{"compound": "Ca4InSmAl2O10", "space_group": "P21/c", "system": "(011) surface", "method": "ML-r2SCAN", "γ_surf [J/m2]": 1.3}
{"compound": "Hf4Rh5Pt", "space_group": "#12", "system": "(010) face", "method": "ML-r2SCAN", "γ_surf [J/m2]": 2.1}
{"compound": "MnSnTe3", "space_group": "#12", "system": "(001) face", "method": "ML-r2SCAN", "γ_surf [J/m2]": 0.1}
{"compound": "Yb3SnO", "space_group": "#221", "system": "(111) face", "method": "ML-r2SCAN", "γ_surf [J/m2]": 1.2}
{"compound": "ZrCu", "space_group": "#63", "system": "(041) face", "method": "ML-r2SCAN+rVV10", "γ_surf [J/m2]": 2.0}
{"compound": "LaAu2Al2", "space_group": "#129", "system": "(212) face", "method": "ML-r2SCAN", "γ_surf [J/m2]": 1.3}
{"compound": "Hf4ScGa4", "space_group": "#12", "system": "(010) face", "method": "ML-r2SCAN", "γ_surf [J/m2]": 1.9}
{"compound": "Ti5Mn4Ir", "space_group": "#123", "system": "(110) face", "method": "ML-r2SCAN", "γ_surf [J/m2]": 2.1}